Estimates from a network trained on simulations for possibly hypothetical materials:

ML-r²SCAN+rVV10 predicts that P4/mmm MnGa(110) on P-3m1 SrMg2Sb2(0001) (remark: this method failed a lab check) has a work per unit area to separate the interface into two free surfaces of 1.19 J m⁻².